Calculated results with some random noise added

1. 4H-SiC, substitutional Ge on the Si sublattice diffusing with a Si vacancy carrying total charge -2, unpaired electrons: 2: approximate HSE06 migration enthalpy (within the (0 0 1) plane) 3.23 eV
2. 2H-WS2 in P63/mmc, C_S substitution: approximate HSE06 transition level above valence band (0/-1) 0.29 eV
3. o-HfO2 in Pca21, O_i-O_i complex: approximate HSE06 charge-neutral pair binding energy 0.25 eV
4. α-Al2O3, +3 state of the Fe interstitial, unpaired electrons: 1: approximate r2SCAN (remark: 1 of the search's elastic bands or relaxations gave no result, which could hide a lower path; If the spin changes on the way, to 3 unpaired electrons, the barrier in r2SCAN in the smaller cell could be as low as 3.35 eV; If the spin changes on the way, to 5 unpaired electrons, the barrier in r2SCAN could be as low as 2.87 eV; In HSE06 the form with 5 unpaired electrons is 0.38 eV lower, and its own barrier is 2.80 eV) activation energy for migration (along [0 0 1]) 3.94 eV
5. β-Ga2O3 in C2/m, complex of Al occupying one Ga site and O at an interstitial site at nearest-neighbour separation: approximate HSE06 +1/0 level, VBM-referenced 1.78 eV
6. wurtzite GaN, nearest-neighbour configuration of the Sc-on-Ga substitution and a single C atom replacing Ga: approximate HSE06 CBM-referenced depth of ε(+1/0) 0.51 eV
7. silicon, complex of Zn on the Si site and an extra, interstitial F atom: approximate HSE06 thermodynamic +1/0 level above the valence band 0.25 eV
8. α-quartz SiO2 in P3221, S on O's site next to interstitial H: approximate HSE06 (remark: the host may rearrange around S_O–H_i(+2)) reaction energy gain for S_O(+1) + H_i(+1) → S_O–H_i(+2) -1.49 eV
9. germanium, B on the Ge sublattice immediately neighbouring an extra Li atom between lattice sites: approximate HSE06 E_B (neutral) 1.48 eV
10. Cu2O, B_i in the +1 charge state, cuprite: approximate r2SCAN (remark: The r2SCAN search in the smaller supercell gave a path whose top lies 0.4 eV above this path's highest saddle in that same cell; At the lowest form or the saddle a carrier is only weakly bound, and spreads over much of the supercell; The lowest form's or the saddle's largest moves, in the smaller cell and then in HSE06, add up to over 0.8 Å, so HSE06's value is less sure) migration enthalpy (in all three dimensions) 1.47 eV
11. wurtzite AlN, Zr on Al's site next to a vacancy of N: approximate HSE06 (remark: Zr_Al–v_N(+4) may not be converged; at or just beyond a band edge in HSE06) transition level above valence band (+4/+3) -0.24 eV
12. HfZrO4 in Pc, C occupying one O site paired with one C atom in place of a host O atom at nearest-neighbour distance, an ordered alloy: approximate HSE06 (remark: the host may rearrange around C_O–C_O(+8); C_O–C_O(+8) may not be converged; the host may rearrange around C_O(+4); a level of C_O–C_O may be missing) charge-conserving binding energy for C_O(+4) + C_O(+4) → C_O–C_O(+8) -1.05 eV